Properties predicted by machine learning for materials that may not exist:

Formula, Space group, System, Method, Remark, Result
orthorhombic Ca3AgSbAu, Cmmm, -, ML-r2SCAN, -, ωp 3.7 eV
Pb(111) coating on CaCO3(10−14), -, -, ML-r2SCAN+rVV10 with HSE06 band edges, -, Schottky barrier to the conduction band 3.5 eV
tetragonal Ba3LaIrO6, I-4, -, ML-r2SCAN, -, ΔEf -2.6 eV atom⁻¹
β-W, -, dilute Zn dopant, ML-r2SCAN, -, impurity solution energy relative to its pure element 1.0 eV
NiCu2Cd3, P2/m, -, ML-r2SCAN, -, predicted E_gap 0.0 eV
NaSrGa5O9, P21/c, -, ML-r2SCAN, -, hole effective mass mp* 9 mₑ
orthorhombic DyMnSi, Cmcm, -, ML-r2SCAN, -, electron-phonon resistivity at 300 K 99 μΩ·cm
triclinic MgAl2ZnCdSbAs3, P-1, -, ML-r2SCAN+rVV10, -, predicted E_gap 0.8 eV
Ca4OsAu, C2/c, -, ML-r2SCAN, -, G 15 GPa
In0.625Ga0.375P0.875Sb0.125/ZnSe heterojunction (substrate: GaSb(001)), -, -, ML-HSE06+SOC, this method failed a lab check, VBO (In0.625Ga0.375P0.875Sb0.125 relative to ZnSe) 0.6 eV
amorphous Ge64Si7Se29, -, -, ML-r2SCAN, a learned potential made the glass, ε(0) 20
Fm-3m HoTe(100) on Pmmn CrSBr(001), -, -, ML-r2SCAN+rVV10 with HSE06 band edges, this method failed a lab check; 4f levels left out, Schottky barrier to the conduction band 0.3 eV
tetragonal ZrNi9Al2, P4/mmm, -, ML-r2SCAN, -, ωp 2.8 eV
film of cubic ZnGa2O4(111) on trigonal SrMg2Sb2(0001), -, -, ML-r2SCAN+rVV10 with HSE06 band edges, -, VBO (ZnGa2O4 relative to SrMg2Sb2) -3.6 eV
Mg(0001) on TaN(001) (rock salt structure), -, -, ML-r2SCAN+rVV10, this method failed a lab check, separation work 1.6 J/m²
trigonal Ta2Zn2Te5Se, P-3m1, -, ML-r2SCAN+rVV10, -, ΔEf -0.4 eV atom⁻¹